Source of all values: a machine-learned model estimating the named method's output, not calculations or measurements. Some random noise has been added.

The ML-predicted DFT (r2SCAN) prediction for the relaxed interfacial work of separation of Nb(110) in contact with TiN(110) across an interface containing a sheet density of 1.1e15 Si atoms per cm² (remark: not checked against measurements) is 2.9 J m⁻².
For the work of separation (relaxed separated slabs minus the joined interface, per unit area, with the impurity on its preferred side) of Pt(001) on tetragonal zirconia-structured HfO$_{2}$(101) with B impurities at 5.6e14 cm⁻² where the two meet (remark: this method failed a lab check: a work of adhesion's change between two substrates), ML-predicted r²SCAN+rVV10 yields 2.1 J m⁻².
The short answer is that the ML-predicted r²SCAN+rVV10 relaxed film-substrate work of separation for the Ni(001)/corundum-structured Al$_{2}$O$_{3}$(11$\bar{2}$0) junction incorporating H at a coverage of 2/3 ML (remark: this method failed a lab check: a work of adhesion's change between two substrates) is about 1.3 J m⁻².
Within ML-predicted DFT (r2SCAN), the relaxed separation work for Pd(001) bonded to Li$_{3}$PO$_{4}$(010) with F at 11.4 atoms per nm² in between (remark: not checked against measurements) comes to 0.6 J m⁻².
Within the ML-predicted r²SCAN+rVV10 approximation, the relaxed adhesion energy (work per area to split the interface, minimized over which surface keeps the impurity) for a film of Ni(001) on SrO-terminated SrTiO$_{3}$(001) with B at an areal density of 10.5 nm^-2 at the interface (remark: this method failed a lab check: a work of adhesion's change between two substrates) takes the value 2.3 J m⁻².
The entry for the Au(111)/LiTaO$_{3}$(10$\bar{1}$0) interface after the addition of 9.9 atoms of Cl per square nanometre (remark: not checked against measurements) records the ML-predicted DFT (r2SCAN) relaxed interfacial work of separation as 0.11 J m⁻².
With exchange and correlation described by ML-predicted r²SCAN+rVV10, the relaxed work of separation (impurity left on the energetically preferred surface) for Ti(0001) on Al-terminated Ti$_{2}$AlC(0001) with a sheet density of 3.5e14 H atoms per cm² between them (remark: this method has passed no lab check, and failed one on pairs that react) is 3.4 J m⁻².
Estimated interfacial work of separation for the Co(0001)/quartz-structured SiO$_{2}$(0001) junction incorporating Al at 3.2 atoms per nm² (remark: this method failed a lab check: a work of adhesion's change between two substrates) (ML-predicted r²SCAN+rVV10): about 0.46 J m⁻².
